Estimates, from a fitted model

Columns: ML-estimated Knoop hardness [HV]; ML-estimated melting point [kelvin]
Sn4In5: 110, 412
Al0.85B0.15H1.9: 328, 604
HfTiMoC3: 2567, 2969
Cu2CdGeS2Se2: 288, 1139
NaSb(AsS3)2: 84, 686
BaEr2Cu2Ge2B6: 1078, 1806
Co4Li5Si10: 871, 1278
Ti2Sn0.9In0.1C: 374, 2144
GdSiRh3: 566, 1829
BrCl: 46.8, 219
Ta0.95Re0.05: 261, 2980
PdMgSiAg: 376, 1245
DyAsS: 342, 1927
MgNbTa: 360, 1707
Ti0.42V0.58C: 3458, 2866
Dy3SnN: 608, 2141
CeGa2Si2: 564, 1315
Cs3RbBF7: 122, 821
B13Al2: 2576, 1725
P4/mbm Ce2MgMn2: 237, 999
Al4Sn0.95Pb0.05Ge4: 364, 746
Eu3In5: 186, 1217
PtSi12: 914, 1209
Nb6Fe7: 1303, 1762